ML estimates (not simulated directly)

ML-HSE06 run on monoclinic Eu2RbFeF7 [No. 9] finished: estimated band gap = 1.85 eV
ML-r²SCAN run on Lu3AlO2 [I4/mmm] finished: room-temperature resistivity = 37.7 μΩ-cm
ML-PBEsol run on tetragonal SrHf2As3 [No. 137], (101) surface plane finished: vacuum work function = 3.60 eV
ML-r2SCAN+rVV10 run on Cmcm YGe(001) on I41/a SrWO4(001) (remark: this method failed a lab check) finished: work of separation W_sep = 0.92 J/m²
ML-r2SCAN, without spin-orbit coupling, over all directions run on ZnSiBS6 [I-42d] finished: electron band mass = 2.08 m₀
ML-r²SCAN run on monoclinic Mg2Nb2O7 [No. 12], (110) surface plane finished: E_vac − E_VBM = 7.73 eV
ML-r²SCAN run on LaSi2P6 [Cmc21] finished: valence-band hole effective mass = 1.34 m₀
ML-r²SCAN run on tetragonal Ni5Ge4Si [No. 123] finished: incompressibility = 161 GPa
ML-r2SCAN+rVV10 with HSE06 band edges run on Sb2S3(100) grown on rhombohedral LaAlO3(10-14) finished: valence band offset (Sb2S3 relative to LaAlO3) = 1.85 eV
ML-r²SCAN run on hexagonal LaPd7 [No. 194] finished: estimated band gap = 0.00 eV
ML-r²SCAN run on monoclinic Sc6AsS5 [No. 12], (111) surface plane finished: vacuum work function = 2.94 eV
ML-r2SCAN+rVV10 with HSE06 band edges run on ML ZrNCl in contact with Ni(110) (remark: this method failed a lab check) finished: Schottky barrier Φn = 0.00 eV